Machine-learning estimates, not calculations

1. tetragonal Ba3In2O6(001)/orthorhombic LaAsTe(100) interface: ML-r2SCAN+rVV10 interface separation energy 1.12 J/m2
2. Pm-3m TbHg(110) on I4/mcm Ta2B(101): ML-r2SCAN+rVV10 interface separation energy 3.12 J/m2